Estimated by a model fitted to DFT

crystal; method; remark; work of separation [J m⁻²]
tetragonal TiH2(101) on top of orthorhombic Y4C5(010); surrogate r2SCAN+rVV10; -; 2.3
cubic Laves phase YNi2(110) on top of trigonal CdAs2O6(10-10); surrogate r2SCAN+rVV10; this method failed a lab check: work of separation; 4.01
P21/c Co2Al9(001) on P4/mmm TiAlN2(001) [rock salt (100)]; surrogate r2SCAN+rVV10; -; 2.45
hexagonal Hf5Si3(10-10) on top of orthorhombic LaInO3(100); surrogate r2SCAN+rVV10; this method failed a lab check: work of separation; 3.49
cubic SrPd2(100) on top of cubic PbTiO3(100); surrogate r2SCAN+rVV10; this method failed a lab check: work of separation; 1.82
cubic AuZn(100) on top of orthorhombic Te2SO7(010); surrogate r2SCAN+rVV10; this method failed a lab check: work of separation; 0.5
cubic YMg(110) on top of SiO2(110) [I-42d]; surrogate r2SCAN+rVV10; this method failed a lab check: work of separation; 2.67
cubic LaH2(110) on top of hexagonal Hf5Si3(10-11); surrogate r2SCAN+rVV10; -; 1.81
P4/mbm Hf3Si2(100) on P63/mmc AuSn(0001); surrogate r2SCAN+rVV10; -; 3.38
orthorhombic ScAlO3(001) on top of antifluorite Na2Te(110); surrogate r2SCAN+rVV10; -; 0.91
Pm-3m MgAu(110) on Pm-3m TlBr(110); surrogate r2SCAN+rVV10; this method failed a lab check: work of separation; 0.66
cubic HfPdSn(100) on top of cubic RbCaF3(100); surrogate r2SCAN+rVV10; -; 0.94
Fm-3m NiSi2(111) on Pm-3m NbRh3(100); surrogate r2SCAN+rVV10; -; 4.34
AlB2-type ThNi2(0001) on top of hexagonal Ti(0001); surrogate r2SCAN+rVV10; -; 4.78
trigonal IrGe4(0001) on top of hexagonal Pt2B(0001); surrogate r2SCAN+rVV10; -; 2.98
hexagonal Zr5Al3C(10-10) on top of tetragonal AlInP2(100) [zincblende (110)]; surrogate r2SCAN+rVV10; this method failed a lab check: work of separation; 2.04
L12 NbRh3(100) on top of anti-PbCl2-type Cs2S(100); surrogate r2SCAN+rVV10; this method failed a lab check: work of separation; 0.65
P-3m1 Sc2C(10-10) on R-3m LaCuO2(11-20); surrogate r2SCAN+rVV10; this method failed a lab check: work of separation; 1.61
tetragonal MoSi2(110) on top of WC-type MoP(10-10); surrogate r2SCAN+rVV10; -; 2.31
cubic Yb(111) on top of trigonal CaMg2Bi2(0001); surrogate r2SCAN+rVV10; this method failed a lab check: work of separation; 1.15
hexagonal NiSb(10-10) on top of monoclinic LuNbO4(110); surrogate r2SCAN+rVV10; this method failed a lab check: work of separation; 0.48
monoclinic Ni3Sn4(001) on top of cubic YP(100); surrogate r2SCAN+rVV10; -; 1.24
Pm-3m HoRh(110) on C2/c ZrMo2O8(001); surrogate r2SCAN+rVV10; this method failed a lab check: work of separation; 2.35
Fm-3m RbCl(100) on P42/mnm TiO2(100); surrogate r2SCAN+rVV10; -; 0.32